Estimates for ideal, clean interfaces

At the ML-r2SCAN+rVV10 level, a hcp Os(0001)/tetragonal AlInP2(112) [zincblende (110)] stack (remark: this method failed a lab check: work of separation) shows an ideal work of separation of 3.1 J m-2.
According to ML-r2SCAN+rVV10, a cubic Co2MnSi(110)/cubic ScPtSb(110) stack (remark: this method failed a lab check: work of separation) has an ideal work of separation of 2.7 J m-2.
According to ML-r2SCAN+rVV10, a hexagonal Ru7B3(0001)/rhombohedral Sb2Te3(0001) stack (remark: this method failed a lab check: work of separation) has an ideal work of separation of 2.7 J m-2.
At the ML-r2SCAN+rVV10 level, a cubic ZrIr3(100)/hcp Os(10-11) stack shows an ideal work of separation of 6 J m-2.
At the ML-r2SCAN+rVV10 level, an orthorhombic AuSn4(010)/δ-Ni2Si(101) stack shows an ideal work of separation of 2.1 J m-2.
According to ML-r2SCAN+rVV10, I-42m V3S(100) on P4/nmm BaHBr(001) (remark: this method failed a lab check: work of separation) has an ideal work of separation of 0.9 J m-2.
According to ML-r2SCAN+rVV10, a rhombohedral Ni3Se2(01-12)/cubic SrTl(100) stack has an ideal work of separation of 1.9 J m-2.
According to ML-r2SCAN+rVV10, Fddd TiGe2(010) on I41/amd Sn(100) has an ideal work of separation of 1.3 J m-2.
At the ML-r2SCAN+rVV10 level, Ca(001) on Li3PO4(010) (lithiophosphate structure) (remark: this method failed a lab check: a work of adhesion's change between two substrates) shows an ideal work of separation of 0.6 J m-2.
According to ML-r2SCAN+rVV10, a cubic Ta3Al2C(100)/B2 YAg(100) stack has an ideal work of separation of 3.4 J m-2.
According to ML-r2SCAN+rVV10, Pm-3n W(100) on I4/m Nb5Te4(110) has an ideal work of separation of 2.5 J m-2.
According to ML-r2SCAN+rVV10, a rhombohedral CdCN2(01-12)/trigonal SrMg2N2(10-11) stack has an ideal work of separation of 0.9 J m-2.